- cubic Tl2LiBF6 (Fm-3m): ML-HSE06 electronic permittivity 2.74
- P6/mmm BaAg5(10-10) on P63/mmc NiSn(10-11): ML-r²SCAN+rVV10 (remark: this method failed a lab check) work of separation 2.13 J/m²
- orthorhombic ZnSn2O5 (Cmcm), (001) surface, from the bulk band edges: ML-HSE06 ionization potential 7.50 eV
- Li2O (Fm-3m), Zn on Li's site, in the growth that favours it most: ML-r²SCAN with HSE06 band edges (remark: further charges may be stable) formation energy with Fermi level in mid gap 1.13 eV